ML-r²SCAN with HSE06 band edges predicts that an AuGa/AlN(0001) Schottky junction (remark: this method failed a lab check) has an n-type SBH of 2.5 eV.
ML-r2SCAN predicts that Au1 O6 Te1 Zr1 in C2/c has a modulus of elasticity in shear of 31 GPa.
ML-r²SCAN+rVV10 predicts that a bilayer of PdCl2 (remark: this method failed a lab check) has a work of separation of 0.26 J/m^2.
ML-r²SCAN+rVV10 gives ordered Sn0.8Ge0.2Se in I4 (remark: without LO-TO splitting) a highest-frequency Γ mode without LO–TO splitting of 156 cm^-1.